Machine-learning estimates, not calculations

## R32 Ni3Se2(10-11) on R-3m Ba3V2O8(0001)
ML-estimated r²SCAN+rVV10 results
remark: this method failed a lab check: work of separation
work of separation: 0.34 J/m^2

## Ni₃Sn₄(001) covered by RhSi(110)
ML-estimated r²SCAN+rVV10 results
work of separation: 2.22 J/m^2